Calculated results with some random noise added

## monoclinic HfO2 (P21/c), Y substituting for Hf beside a S atom occupying an O site
approximate HSE06 results
remark: a level of S_O–Y_Hf may be missing
ε(+1/-1) − E_V: 2.64 eV

## diamond cubic Si, S at a site normally held by Si directly beside a single As atom replacing Si
approximate HSE06 results
thermodynamic +1/0 level above the valence band: 0.33 eV

## α-quartz SiO2, Al on Si's site next to F on O's site
approximate HSE06 results
ε(0/-2) above the valence band maximum: 6.86 eV

## θ-Al2O3 (C2/m), F in place of one O atom
approximate HSE06 results
thermodynamic charge transition level (+1/-1) from the valence band: 6.29 eV

## cuprite Cu2O, magnesium replacing a copper atom
approximate HSE06 results
+1/0 level, VBM-referenced: 1.47 eV

## bixbyite Sc2O3, first-neighbour pair formed by the Sc vacancy and one H atom in an interstitial position
approximate HSE06 results
-2/-4 ionization level above the VBM: 5.35 eV

## β-Ga2O3 (C2/m), N at an O site paired with an extra, interstitial Li atom
approximate HSE06 results
energy of the +2/+1 transition above the valence band top: 1.48 eV

## molybdenite (MoS2) (P63/mmc), P at a site normally held by S next to substitutional Nb on the Mo site
approximate HSE06 results
-1/-2 level relative to the VBM: -0.24 eV

## wurtzite GaN, Mg_Ga substitutional defect adjacent to a single C atom replacing N
approximate HSE06 results
transition level above valence band (+4/+2): 0.75 eV

## orthorhombic Si2N2O, vacancy of O next to a vacancy of O
approximate HSE06 results
transition level above valence band (0/-1): 5.42 eV

## rhombohedral LaAlO3, substitutional Si on the Al site paired with a single La vacancy at nearest-neighbour distance
approximate HSE06 results
remark: at or just beyond a band edge in HSE06
E(-2/-4) − E_VBM: 5.56 eV

## zinc-blende BAs, interstitial H next to a vacancy on the As sublattice
approximate HSE06 results
remark: v_As–H_i(0) can rearrange into a lower defect; v_As–H_i can rearrange into a lower defect
ε(+1/0) referenced to the valence band edge: 0.79 eV

## germanium, S_Ge-Sn_Ge pair
approximate HSE06 results
transition level for +1/0 relative to the VBM: 1.14 eV

## tetragonal SrTiO3, Al_Ti-Mg_Ti complex
approximate HSE06 results
remark: sensitive to the host's soft mode; the perfect host can distort, which the reference lacks
-1/-3 thermodynamic level (from VBM): 1.1 eV

## β-Si3N4, Mg on Si's site
approximate HSE06 results
thermodynamic -1/-2 level above the valence band: 1.6 eV

## Hf0.5Zr0.5O2 in hafnia's polar orthorhombic form, with Hf and Zr in alternate (001) planes, aluminum replacing a zirconium atom paired with fluorine substituting for oxygen
approximate HSE06 results
position of the +1/0 level above the VBM: 0.73 eV

## hexagonal La2O3, extra, interstitial hydrogen atom
approximate HSE06 results
energy of the +1/-1 transition above the valence band top: 3.53 eV

## c-In2O3, O_i-O_i pair
approximate HSE06 results
E(+1/0) − E_VBM: 1.44 eV

## bulk hexagonal BN, complex of O replacing a N atom and interstitial H
approximate HSE06 results
remark: O_N–H_i(+2) is lower with its parts further apart
thermodynamic +2/+1 level above the valence band: 0.5 eV

## monoclinic ZrO2 (P21/c), nearest-neighbor pair of titanium on the zirconium site and a gallium atom occupying a zirconium site
approximate HSE06 results
remark: the host may rearrange around Ga_Zr–Ti_Zr(+1)
+1/0 level, VBM-referenced: 0.85 eV

## 4H-SiC (P63mc), S replacing a C atom
approximate HSE06 results
+1/0 thermodynamic level (from VBM): 2.47 eV

## bulk 2H-WSe2, Cl-on-Se substitution as a nearest neighbour of Re occupying one W site
approximate HSE06 results
+2/+1 ionization level above the VBM: -0.31 eV

## wurtzite AlN (P63mc), Be at a site normally held by Al with Zr occupying one Al site as its nearest neighbour
approximate HSE06 results
remark: at or just beyond a band edge in HSE06
ε(-1/-2) above the valence band maximum: 5.65 eV

## zinc-blende GaSb (F-43m), complex of a missing Sb atom and a H interstitial
approximate HSE06 results
remark: v_Sb–H_i can rearrange into a lower defect
location of ε(+2/0) above the valence band edge: 0.07 eV